# ML estimates for real and hypothetical materials

DyFeAc2O6 (P2_1/c, monoclinic)
functional: ML-r2SCAN+rVV10
remark: 4f moments left out
maximum local moment m_max: 3.9 μ_B